* triclinic La4SiSn2Bi2Se15 (100) (P1): ML-r2SCAN+rVV10 surface energy 0.52 J/m²
* ML PtSe2/Fe(110) interface: ML-r2SCAN+rVV10 with HSE06 band edges (remark: this method failed a lab check) electron barrier 1.15 eV
* tetragonal Sc2Pd4Zn3Sn (P-4m2): ML-r2SCAN plasma frequency 4.30 eV
* trigonal AgRb2RuCl6 (P-3m1): ML-r2SCAN+rVV10 mean electron effective mass 7.9 electron masses